Machine-learning estimates, not calculations

compound  case  functional  Eb (positive = bound) for Fermi energy at the conduction band edge [eV]
sphalerite ZnSe  Cu in an interstitial position next to Li in an interstitial position (Cu_i–Li_i)  surrogate HSE06 hybrid DFT  0.74